All results below come from a machine-learned surrogate that estimates what the named method would give; none is a calculation or measurement. Some random noise has been added.

If you need the dopant segregation energy (best interface site relative to the semiconductor interior, negative if the interface is preferred) for Ga on a host lattice site at the interface between Sc<sub>3</sub>In and Si (110) (remark: an idealized interface), surrogate DFT-r2SCAN gives -0.9 eV.
Here the binding energy of the added interstitial for a monovacancy with one Se substituted in its first shell in diamond-cubic Ge (Fd-3m) after capturing a single Pd interstitial (remark: all defects neutral) is given by surrogate DFT-HSE06 as 2.8 eV.
In this work, the E_b (positive if bound) for neutral pair from neutral constituents for the W-Ga pair (W_Si–Ga_Si) in elemental silicon (Si) at the surrogate DFT-HSE06 level is 0.0 eV.
Question: For Au at the Zn position next to a Mo interstitial defect in cubic zinc selenide, what is the binding energy (positive if they attract) (between neutral defects) in surrogate DFT-HSE06? Answer: 2.9 eV.
What does surrogate DFT-r2SCAN give for the best-site segregation energy (interface minus semiconductor interior) of Ti at an interstitial site at the junction of a-Sc<sub>0.6</sub>La<sub>0.4</sub>O<sub>1.5</sub> and Si (001) (remark: an idealized interface; a learned potential made the glass)? about -1.9 eV.
Method: surrogate DFT-HSE06; property: binding energy E_b for neutral defects (> 0 is attractive); structure: the F_Si-Sc_Si complex in zincblende SiGe (ordered alloy phase); value: about 2.5 eV.
Going by surrogate DFT-r2SCAN, the dopant segregation energy for the Ni<sub>2</sub>Ge/Si (110) heterointerface hosting an extra H atom between lattice sites (remark: an idealized interface) should be -1.01 eV.
Surrogate DFT-r2SCAN puts the relaxed separation work for Cu (111) bonded to HfSiO<sub>4</sub> (101) with a sheet density of 1.4e15 H atoms per cm² in between (remark: not checked against measurements) at 0.1 J m⁻².
In surrogate DFT-HSE06, the neutral-interstitial binding energy associated with the Ag_i defect bound to the vacancy-dopant cluster Al2V in silicon (Si) is 3.2 eV.
For the E<sub>bind</sub> for neutral defects (> 0 is attractive) for the C<sub>O</sub>-Y<sub>La</sub> associate in hexagonal La<sub>2</sub>O<sub>3</sub>, the surrogate DFT-HSE06 value is 0.2 eV.
We consider substitutional Mg on the Si site placed at the Y<sub>2</sub>In (relaxed from COD 1539401)-on-Si (111) interface (remark: an idealized interface), for which the surrogate DFT-r2SCAN interfacial dopant segregation energy is about -3.4 eV.
In surrogate DFT-r2SCAN, the interface segregation energy (referenced to the dopant inside the semiconductor, negative if the best interface site attracts it) associated with the Te-on-Si substitution at the interface of Si (001) with an overlayer of HfN (remark: an idealized interface) is about -1.10 eV.
Within surrogate DFT-r2SCAN, the dopant segregation energy (best interface site relative to the semiconductor interior, negative if the interface is preferred) for As at a site normally held by Si sitting between the Be film and the Si (110) surface (remark: an idealized interface) comes to about -0.8 eV.
Our surrogate DFT-HSE06 estimate of the binding energy (positive if they attract) (between neutral defects) for the Sr_Ge-N_i associate in zinc-blende Si0.5Ge0.5 (modeled as an ordered alloy) is 2.6 eV.
This section concerns the a-Al<sub>0.6</sub>Nd<sub>0.4</sub>O<sub>1.5</sub>/Si (001) interface with an extra Zn atom between lattice sites (remark: an idealized interface; a learned potential made the glass), whose interfacial dopant segregation energy in surrogate DFT-r2SCAN is -0.1 eV.
We report the surrogate DFT-r2SCAN segregation energy per dopant atom for a substitutional Zn atom at the interface of V on SiGe (110) (remark: an idealized interface) as -1.6 eV.
